These calculated values have been blurred a little, so none is exact

| compound | symmetry | system | functional | remark | result |
|---|---|---|---|---|---|
| ZnS | - | O interstitial [0], zinc-blende | approximate r2SCAN | - | migration barrier (in all three dimensions) 1.2 eV |
| GaP | F-43m | germanium hopping via vacancies, zinc-blende, on Ga's site, paired with a vacancy of Ga, charge -2 | approximate r2SCAN | - | rate-limiting migration barrier (in all three dimensions) 2.07 eV |
| zinc-blende AlAs | - | Ga on the Al site paired with a Al vacancy with charge -3 | approximate r2SCAN | - | energy barrier for diffusion (excluding formation) (in all three dimensions) 1.85 eV |
| zinc-blende GaSb | - | Sn(i), q = +2 | approximate r2SCAN | - | rate-limiting migration barrier (in all three dimensions) 1.41 eV |
| zinc-blende BAs | - | Ca_B + V_B complex with charge -4 | approximate r2SCAN | The guest and the vacancy have formal charges of one sign, so they may repel, and be kept together only by the definition; The r2SCAN search in 216 sites also met a path whose top is at only about 3.2 eV | migration barrier (in all three dimensions) 3.95 eV |
| wurtzite AlN | - | 0 state of Co interstitial, unpaired electrons: 1 | approximate r2SCAN | The lowest form's or the saddle's largest moves, in the smaller cell and then in HSE06, add up to over 0.8 Å, so HSE06's value is less sure | migration barrier (within the (0 0 1) plane) 0.99 eV |
| W | - | Nb(W) diffusing via V(W), bcc | approximate r2SCAN | - | diffusion barrier (in all three dimensions) 1.82 eV |
| In2O3 | Ia-3 | ruthenium migration by the interstitial mechanism, bixbyite, charge +4, unpaired electrons: 2 | approximate r2SCAN | The lowest form's or the saddle's largest moves, in the smaller cell and then in HSE06, add up to over 0.8 Å, so HSE06's value is less sure | long-range migration barrier (in all three dimensions) 1.73 eV |
| HfZrO4 | - | +3 state of In(i), ordered ferroelectric | approximate r2SCAN | r2SCAN's barrier changed by +0.40 eV from the smaller supercell to the larger, so it may not be converged in the cell's size | kinetic barrier to long-range diffusion (along [1 0 0]) 1.79 eV |
| Al2O3 | R-3c | Mg_Al–V_Al pair [-4], corundum | approximate r2SCAN | 1 of the search's elastic bands or relaxations gave no result, which could hide a lower path; The guest and the vacancy have formal charges of one sign, so they may repel, and be kept together only by the definition | hopping barrier for long-range diffusion (within the (0 0 1) plane) 2.46 eV |
| ZnTe | F-43m | Ti on Zn moving with a neighbouring V_Zn carrying total charge 0, zinc-blende | approximate HSE06 | - | migration enthalpy (in all three dimensions) 1.42 eV |
| bcc Mo | - | Sn_Mo–V_Mo complex | approximate r2SCAN | - | migration enthalpy (in all three dimensions) 1.54 eV |
| cubic BN | - | Ag in interstitial configuration in charge state +1 | approximate r2SCAN | - | hopping barrier for long-range diffusion (in all three dimensions) 1.61 eV |
| CdTe | - | B_int [+3], zinc-blende | approximate r2SCAN | - | activation energy for migration (in all three dimensions) 1.25 eV |